# Estimates from a network trained on simulations for possibly hypothetical materials

With ML-r2SCAN meta-GGA, we obtain for AsPd2Ga2 (Cmcm) a daylight through a 10 nm film of 24.9 %.
Calculations on SnGeSiS6 (Fdd2) with ML-HSE06 hybrid DFT yield an estimated least direct gap of 3.27 eV.
Calculations on ordered Mg0.125Zn0.875Sb (Cc) (at 300 K) with ML-r2SCAN meta-GGA yield a lattice thermal conductivity in 100 nm grains of 1.52 W/(m K).
Calculations on V4C3N (R-3m) with ML-r2SCAN meta-GGA yield a size of the spin polarisation at Fermi level of 0.9 %.
With ML-r2SCAN meta-GGA, we obtain for U3Au11 (Immm) a plasmonic quality −ε1/ε2 at 633 nm of 0.30.
Calculations on Cs2InBi (I41cd) with ML-r²SCAN+rVV10 yield an estimated least direct gap of 0.81 eV.
Calculations on LaO(NO3) (Pcca) with ML-r²SCAN+rVV10 yield a vibrational free energy (50 K) of 89.0 meV/atom.
With ML-r2SCAN meta-GGA, we obtain for Y10Zr6Sc3Zn15Sn12 (Cmcm) a reflectance (dip in reflectance) of 44.8 %.
Calculations on Sc2HfCuPd2Zn3 (Amm2) with ML-r2SCAN meta-GGA yield a mean sound speed of 2.28 km/s.
With ML-r2SCAN meta-GGA, we obtain for TiAg2Zn4 (Cmmm) a reflectance (450 nm) of 60.7 %.
With ML-r2SCAN meta-GGA, we obtain for MgTi8NiN8O (Cm) a net moment of 0.000 μB per atom.
With ML-HSE06, on the structure from r²SCAN, of the electrons alone, at long wavelengths, we obtain for BiB3S6 (R-3c) a birefringence of 0.650.